ML estimates for known or invented materials (not simulated directly).

ML-r²SCAN with HSE06 band edges run on ZrGe on InP(001) (remark: this method failed a lab check) finished: Schottky barrier height for electrons = 0.31 eV
ML-r²SCAN with HSE06 band edges run on CdTe (110) with a HfSn overlayer (remark: this method failed a lab check) finished: Schottky barrier height for electrons = 0.06 eV
ML-r²SCAN with HSE06 band edges run on Si (110) with a CrSi overlayer, with interfacial F (remark: this method failed a lab check) finished: Schottky barrier height for electrons = 0.45 eV
ML-r²SCAN with HSE06 band edges run on InAs (110) with a BeCu overlayer (remark: this method failed a lab check) finished: Schottky barrier height for electrons = -0.52 eV
ML-r²SCAN with HSE06 band edges run on TaPt3 on Si(001), with segregated Sb (remark: this method failed a lab check) finished: Schottky barrier height for electrons = 0.48 eV
ML-r²SCAN with HSE06 band edges run on AlGaN2 (000-1) with a LuB2 overlayer (remark: this method failed a lab check) finished: Schottky barrier height for electrons = 0.38 eV
ML-r²SCAN with HSE06 band edges run on HfSi2 on BAs(001) (remark: this method failed a lab check) finished: Schottky barrier height for electrons = 1.19 eV
ML-r²SCAN with HSE06 band edges run on SiGe (110) with a NbB2 overlayer (remark: this method failed a lab check) finished: Schottky barrier height for electrons = 0.63 eV
ML-r²SCAN with HSE06 band edges run on Si (111) with a ScZn12 overlayer, with interfacial Se (remark: this method failed a lab check) finished: Schottky barrier height for electrons = 0.39 eV
ML-r²SCAN with HSE06 band edges run on CdSe (10-10) with an AuZn overlayer (remark: this method failed a lab check) finished: Schottky barrier height for electrons = 0.04 eV
ML-r²SCAN with HSE06 band edges run on MoPt2Si3 on α-Ga2O3(0001) (remark: this method failed a lab check) finished: Schottky barrier height for electrons = 0.54 eV
ML-r²SCAN with HSE06 band edges run on 4H-SiC (000-1) with a NiGe overlayer (remark: this method failed a lab check) finished: Schottky barrier height for electrons = 1.40 eV